Estimates, from a fitted model

ML-estimated energy gap [electron volts]
BiGa₂GdO₆, 3.22
Ga₃₂Ir₆S₂₁ (#157), 1.93
In₀.₇Sb₁.₃Te₃, 0.36
Cl₂Hf₆N₄O₅, 3.81
Ba2Ca0.85Sr0.15ReO6, 1.04
CsFeTe₂, 0.64
Sr₃Gd₁.₈₈La₀.₁₂P₄Se₁₆ (#60), 2.14
AsLiPtS₃, 1.60
Br₁₃Ce₂Cs₂LiW, 2.52
Y₀.₀₅In₀.₉₅Ag₁.₇₅Sb₅.₇₅Se₁₁, 0.94
Cs₂AgBi₀.₉Ti₀.₁Br₆, 2.08
KLiCrGaTe4, 0.68
Na₂O₆ReW, 1.42
AsMnO₅Rb, 1.70
Eu₃Ge₃Se₁₂Y₂, 1.77
SnZr₀.₄₅Ti₀.₅₅S₃, 0.98